Surrogate-model predictions

wurtzite GaN, complex of substitutional Ag on the Ga sublattice and an Y_Ga substitution / surrogate HSE06 / neutral binding energy 0.11 eV
wurtzite AlN, extra, interstitial Fe atom beside a Ga atom occupying an Al site / ML-predicted HSE06 (remark: shallow levels aren't counted) / +1/0 level relative to the VBM 3.4 eV
diamond cubic Si [Fd-3m], nearest-neighbor pair of a Ru_Si substitution and bismuth in place of one silicon atom / surrogate HSE06 (remark: shallow levels aren't counted) / E(0/-1) − E_VBM 1 eV
4H-SiC [P63mc], complex of a single Si atom replacing C and Ni at an interstitial site at nearest-neighbour separation / ML-predicted HSE06 / association energy for Si_C(+1) + Ni_i(+1) → Si_C–Ni_i(+2) 1.1 eV
monoclinic HfO2, La on Hf's site next to interstitial Mn / surrogate HSE06 / binding energy (attraction positive) for La_Hf(-1) + Mn_i(+4) → La_Hf–Mn_i(+3) 1.24 eV
HfZrO4 [Pc], complex of In at a Hf site and an O vacancy, an ordered alloy / ML-predicted HSE06 (remark: shallow levels aren't counted) / transition level above valence band (+2/+1) 0.39 eV
α-quartz SiO2, nearest-neighbor pair of an extra, interstitial sodium atom and a lithium interstitial / surrogate HSE06 / fixed-charge binding energy (q = +2) -1.1 eV